AuTlSe (space group Pmma), (100)-oriented surface / ML-r²SCAN+rVV10 / ionization potential: 4.40 eV
ordered CdTe0.2S0.8 (space group R3m), (11-20)-oriented surface / ML-r²SCAN+rVV10 / ionization potential: 5.58 eV
K2CN4O5 (space group P21/c), (10-2)-oriented surface / ML-r²SCAN / ionization potential: 5.91 eV
CaLa4O7 (space group P-1), (010) surface / ML-r²SCAN / ionization potential: 4.38 eV
Sc4Li2O7 (space group P-1), (001)-oriented surface / ML-r²SCAN+rVV10 / ionization potential: 5.91 eV
C10H18CaO5 (space group P-1), (100)-oriented surface / ML-r²SCAN / ionization potential: 5.55 eV
CaSrGeS4 (space group P21/m), (001)-oriented surface / ML-r²SCAN / ionization potential: 4.21 eV
WCu2S7 (space group Cm), (40-1)-oriented surface / ML-r²SCAN / ionization potential: 5.43 eV